None of the values below was calculated or measured; each is a machine-learned estimate of what the named method would yield. Some random noise has been added.

Checked the ML-predicted HSE06 pair stabilization energy (energy saved by combining two neutral defects into a neutral complex) for zinc-blende CdTe containing Ba on the Cd sublattice and the O-on-Te substitution as nearest neighbours and got 1.20 eV.
The ML-predicted HSE06 prediction for the pair binding energy of substitutional Hf on the Ge site and the Ca_Ge substitutional defect in adjacent positions in the germanium lattice (remark: all defects neutral) is about 2.28 eV.
Evaluating the interfacial work of separation (both surfaces relaxed, impurity retained by the one that binds it more strongly) for the Ca(001)/β-gallia-type Ga2O3(100) interface after the addition of 1.4e15 B atoms per square centimetre (remark: this method failed a lab check: a work of adhesion's change between two substrates) with ML-predicted r2SCAN+rVV10 gives 1.03 J/m2.
For the work of separation (relaxed, with the impurity staying on whichever surface gives the lower energy) of a layer of Au(111) on a substrate of Pt-ended PtCoO2(0001) (delafossite structure) with B at 3/4 monolayer coverage sandwiched between them (remark: this method has passed no lab check, and failed one on pairs that react), ML-predicted r2SCAN+rVV10 yields about 2.4 J/m².
When the interface between Pd(111) and Si2N2O(110) (sinoite structure) containing 9.9 atoms of Mg per square nanometre (remark: not checked against measurements) is treated with ML-predicted r2SCAN, the impurity-modified work of separation is 1.9 J/m².
For Ti(0001) on Ti-ended Mn5Si3-type Ti5Si3(10-11) with 1.6 atoms of F per square nanometre between them (remark: this method has passed no lab check, and failed one on pairs that react), the work of separation (relaxed separated slabs minus the joined interface, per unit area, with the impurity on its preferred side) at the ML-predicted r2SCAN+rVV10 level of theory is about 3.5 J/m2.
Here the binding energy (energy released when two neutral defects form a neutral pair) for SiGe containing the vanadium interstitial and an interstitial Fe atom as nearest neighbours is given by ML-predicted HSE06 as 1.0 eV.
Based on ML-predicted HSE06, the pair binding energy (energy of the isolated neutral defects minus that of the neutral pair) for hexagonal La2O3 with substitutional Mo on the La site sitting right next to Mn occupying one La site is estimated at 0.3 eV.
The ML-predicted HSE06 data give the binding energy (drop in energy from two distant neutral defects to one neutral pair) for Te occupying one O site directly beside the H interstitial in ZrSiO4 as -0.53 eV.
The ML-predicted r2SCAN+rVV10 prediction for the interfacial work of separation (both surfaces relaxed, impurity retained by the one that binds it more strongly) of the Sn(100)/Ta-ended TaB2(0001) (aluminium diboride structure) boundary decorated with Cl impurities at 7.1e14 cm⁻² (remark: this method has passed no lab check, and failed one on pairs that react) is about 0.3 J/m2.
At the ML-predicted HSE06 level, the neutral-pair binding energy (positive when the pair is more stable than its separate neutral parts) for a complex of one La atom in place of a host Hf atom and one Ge atom in place of a host Hf atom at nearest-neighbour separation in HfSiO4 is 1.1 eV.
Q: What is the ML-predicted r2SCAN work of separation for the Os(0001)/TiSi2(010) (C54 structure) interface after the addition of 1/3 ML of Mn (remark: not checked against measurements)? A: 4.37 J/m².
In the case of H at a site normally held by Si directly beside an interstitial Cu atom in Si (Fd-3m), the pair dissociation energy (energy needed to split the neutral pair into isolated neutral defects) from ML-predicted HSE06 is 2.65 eV.
Applied to the 1NN complex of Te occupying one C site with the N-on-C substitution in 4H-SiC, ML-predicted HSE06 gives the neutral-pair binding energy (positive when the pair is more stable than its separate neutral parts) as 1.18 eV.
Modelling SiGe, ordered as zinc blende (the real alloy is random) with one Hf atom in an interstitial position sitting right next to Li on the Ge sublattice with ML-predicted HSE06, one finds that the pair binding strength (energy by which the neutral pair lies below its separate neutral constituents) is about 2.9 eV.
Within the ML-predicted r2SCAN approximation, the best-site segregation energy (interface minus semiconductor interior) for a single Cu interstitial at the interface that Si(110) forms with Ti2Cu3 (remark: an idealized interface) takes the value -1.31 eV.
ML-predicted r2SCAN+rVV10 puts the work of separation (relaxed, with the impurity staying on whichever surface gives the lower energy) for the Sr(001)-on-YSi(010) (CrB structure) interface carrying 4.7 C atoms per square nanometre (remark: this method has passed no lab check, and failed one on pairs that react) at about 1.3 J/m².
